These calculated values have been blurred a little, so none is exact

Q: What does approximate HSE06 give for Y replacing Hf next to Mg replacing Hf in monoclinic HfO2 (remark: the host may rearrange around Mg_Hf–Y_Hf(+2); the host may rearrange around Mg_Hf–Y_Hf(+1))?
A: The (2+/+) level relative to the valence band maximum is 0.53 eV.